The following values are all machine-learning estimates of the named functional's results, rather than calculations or measurements. Some random noise has been added.

For a system consisting of the V₃B₂ (relaxed from COD 1510850)/SiGe(001) heterointerface hosting an extra N atom between lattice sites (remark: an idealized interface), the surrogate r²SCAN bulk-to-interface transfer energy (dopant energy at the best interface site minus that in the semiconductor) is -1.6 eV.
Property: minimum segregation energy (interface minus semiconductor interior, at the most favourable site); system: BaGe (relaxed from COD 2311050) on Si(001) with an interstitial Mo atom at the interface (remark: an idealized interface); surrogate r²SCAN value: -0.66 eV.
The segregation energy (energy change on moving the dopant from inside the semiconductor to its most stable interface site) obtained with surrogate r²SCAN for one Sb atom in place of a host Si atom at the boundary between SiGe(110) and a film of Hf₅Ge₃ (remark: an idealized interface) is -0.8 eV.
Q: What is the surrogate r²SCAN energy of segregation (dopant at the optimal interface site minus dopant in the semiconductor) for interstitial Fe at an interface site in the Nb/Si(001) stack (remark: an idealized interface)? A: -2.49 eV.
Our surrogate r²SCAN estimate of the segregation energy (best interface site versus semiconductor bulk, negative values favour pile-up) for the N-on-Si substitution at the junction of MgIn (relaxed from COD 1538230) and Si(001) (remark: an idealized interface) is -2.6 eV.
Property: segregation energy per atom (most stable interface position minus a position inside the semiconductor); system: S at a site normally held by Si at the interface that Si(111) forms with TiB₂ (AlB2 type) (remark: an idealized interface); surrogate r²SCAN value: -3.1 eV.
Checked the surrogate r²SCAN interfacial dopant segregation energy for B at an interstitial site at the SiGe(110) face beneath a layer of Sc₃Si₅ (remark: an idealized interface) and got -3.70 eV.
The surrogate r²SCAN number for the segregation energy (negative when the best interface site is more stable than a site inside the semiconductor) of Zr at an interstitial site in the interfacial region of BaSi₆/Si(001) (remark: an idealized interface) is -1.3 eV.
For reference, the surrogate r²SCAN energy of segregation (dopant at the optimal interface site minus dopant in the semiconductor) for the Bi-on-Si substitution in the interfacial region of Gd/SiGe(001) (remark: an idealized interface) is about -2.9 eV.
Checked the surrogate r²SCAN best-site segregation energy for the PdSn/Si(111) heterointerface hosting P on a host lattice site (remark: an idealized interface) and got -0.87 eV.
For the Fe interstitial at the plane of contact between HfN and Si(001) (remark: an idealized interface), surrogate r²SCAN gives the bulk-to-interface transfer energy (dopant energy at the best interface site minus that in the semiconductor) as about -1.9 eV.
The segregation energy (best interface site versus semiconductor bulk, negative values favour pile-up) for an interstitial Pt atom at the buried interface of Nb₃Ga₂-covered Si(110) (remark: an idealized interface), according to surrogate r²SCAN, is -2.7 eV.
Here the interface segregation energy for interstitial Zn in the interfacial region of Ni₃Ge/Ge(111) (remark: an idealized interface) is given by surrogate r²SCAN as about -1.84 eV.
For a system consisting of interstitial Zn at an interface site in the ScNiSi/Si(001) stack (remark: an idealized interface), the surrogate r²SCAN dopant segregation energy (best interface site relative to the semiconductor interior, negative if the interface is preferred) is -1.8 eV.
The value we adopt for the surrogate r²SCAN interfacial dopant segregation energy of an extra Ti atom between lattice sites at the interface of Sc₅Si₃ (Mn5Si3 type) on Si(111) (remark: an idealized interface) is -1.68 eV.
Based on surrogate r²SCAN, the bulk-to-interface segregation energy for a single Ag interstitial at the boundary between Ge(111) and a film of Li (remark: an idealized interface) is estimated at -2.3 eV.
The segregation energy per atom (most stable interface position minus a position inside the semiconductor) that surrogate r²SCAN assigns to a single Bi atom replacing Si at the junction of V and SiGe(001) (remark: an idealized interface) is -1.5 eV.
